Formula	Symmetry	System	Method	Remark	Result
Ta2Sb (11-21)	P-31m, #162	-	ML-RPBE	-	CO adsorption energy (RPBE) -2.2 eV
Sr2Al2O5	Ima2	F on O's site, in the growth that favours it most	ML-r²SCAN with HSE06 band edges	further charges may be stable	formation energy with the Fermi level at midgap -0.3 eV
InSb	P63mc, #186	Sn_In defect	ML-r²SCAN+rVV10 with HSE06 band edges	further charges may be stable	donor level (+/0) above E_v 0.4 eV
CdZn4O5	I-4m2	Br on O's site, in the growth that favours it most	ML-r²SCAN with HSE06 band edges	further charges may be stable	formation energy with the Fermi level at midgap 0.0 eV
Sr5Al4Sn5S16	Cmce, #64	-	ML-r²SCAN+rVV10	-	hole effective mass 1.4 m_0
Pt2Ga3 on c-BN(001)	-	-	ML-DFT-r2SCAN	-	interface energy 4.4 J/m²
Ca30FeAlO32	P4/mmm	-	ML-r²SCAN+U	-	E_f -3.2 eV per atom
Rb2PuCl5 (120)	Pnma, #62	from the bulk band edges	ML-r²SCAN+rVV10	-	IP 4.9 eV